Estimates for ideal, clean interfaces

Pm-3m ZrRh3(100) on F-43m TiPtGe(110) | estimated r²SCAN+rVV10 (remark: this method failed a lab check: work of separation) | work per unit area to separate the interface into two free surfaces: 4.27 J/m^2
Pm3̄m HoTl(111) covered by P3̄m1 Ta₂C(0001) | estimated r²SCAN+rVV10 | work per unit area to separate the interface into two free surfaces: 3.19 J/m^2
Pca2₁ HfO₂(100) covered by P4/nmm ZrSiSe(001) | estimated r²SCAN+rVV10 (remark: this method failed a lab check: work of separation) | work per unit area to separate the interface into two free surfaces: 1.05 J/m^2
Pmc2₁ InGaN₂(010) [wurtzite (10-10)] covered by C2 Ni₅Ge₃(110) | estimated r²SCAN+rVV10 (remark: this method failed a lab check: work of separation) | work per unit area to separate the interface into two free surfaces: 2.74 J/m^2
P6422 TaSi2(0001) on Im-3m Cr(111) | estimated r²SCAN+rVV10 | work per unit area to separate the interface into two free surfaces: 3.91 J/m^2
Pnma Cr3C2(001) on Pmmn Cu3Al(021) | estimated r²SCAN+rVV10 | work per unit area to separate the interface into two free surfaces: 3.72 J/m^2
Cmcm BaPd(111) on Fm-3m TaN(100) | estimated r²SCAN+rVV10 | work per unit area to separate the interface into two free surfaces: 1.26 J/m^2
Pca2₁ CoAsS(100) covered by I4/mmm TiAl₃(001) | estimated r²SCAN+rVV10 (remark: this method failed a lab check: work of separation) | work per unit area to separate the interface into two free surfaces: 2.7 J/m^2
Pnma CaZrO₃(001) covered by P4/nmm BiOBr(001) | estimated r²SCAN+rVV10 | work per unit area to separate the interface into two free surfaces: 0.38 J/m^2
P4₂/mnm MgH₂(110) covered by Fm3̄m K₂SnCl₆(100) | estimated r²SCAN+rVV10 | work per unit area to separate the interface into two free surfaces: 0.31 J/m^2
P6₃/mmc Tm(0001) covered by Pm3̄m RuAl(100) | estimated r²SCAN+rVV10 | work per unit area to separate the interface into two free surfaces: 5.06 J/m^2
P4₂/mnm IrO₂(110) covered by Pmmn Ag₃Sn(001) | estimated r²SCAN+rVV10 | work per unit area to separate the interface into two free surfaces: 1.83 J/m^2
I4/mmm In(001) covered by Pm3̄m TbMg(111) | estimated r²SCAN+rVV10 | work per unit area to separate the interface into two free surfaces: 2.19 J/m^2
I4/mcm TiSb₂(101) covered by Fm3̄m Pt(100) | estimated r²SCAN+rVV10 | work per unit area to separate the interface into two free surfaces: 3.85 J/m^2
I-42m V3S(110) on P213 CoSi(100) | estimated r²SCAN+rVV10 | work per unit area to separate the interface into two free surfaces: 3.54 J/m^2
Fd3̄m ZrMo₂(111) covered by P6₃/mmc WB₂(0001) | estimated r²SCAN+rVV10 | work per unit area to separate the interface into two free surfaces: 6.44 J/m^2
Re(0001) on CaTiO3(001) (orthorhombic perovskite structure) | estimated r²SCAN+rVV10 (remark: this method failed a lab check: a work of adhesion's change between two substrates) | reversible work per unit area to separate the interface into two free surfaces: 1.56 J/m^2
P4mm BaTiO₃(100) covered by I4/mmm K₂UO₄(001) | estimated r²SCAN+rVV10 | work per unit area to separate the interface into two free surfaces: 0.69 J/m^2
I4/mcm Ni₂B(110) covered by I4/m Nb₅Te₄(110) | estimated r²SCAN+rVV10 | work per unit area to separate the interface into two free surfaces: 2.12 J/m^2
F4̄3m InP(110) covered by P6₃/mmc Cd(101̄0) | estimated r²SCAN+rVV10 (remark: this method failed a lab check: work of separation) | work per unit area to separate the interface into two free surfaces: 0.82 J/m^2
Cmcm ZrSi₂(021) covered by Pm3̄m LaZn(110) | estimated r²SCAN+rVV10 | work per unit area to separate the interface into two free surfaces: 2.6 J/m^2
Hf(0001) on MoSi₂(101) | estimated r²SCAN+rVV10 (remark: this method has passed no lab check, and failed one on pairs that react) | reversible work per unit area to separate the interface into two free surfaces: 4.19 J/m^2
P6₃/mmc TaS₂(0001) covered by P4/mmm NbIr(101) | estimated r²SCAN+rVV10 | work per unit area to separate the interface into two free surfaces: 2.64 J/m^2
I4/mmm WSi2(001) on Pm-3n Nb3Au(100) | estimated r²SCAN+rVV10 | work per unit area to separate the interface into two free surfaces: 4.25 J/m^2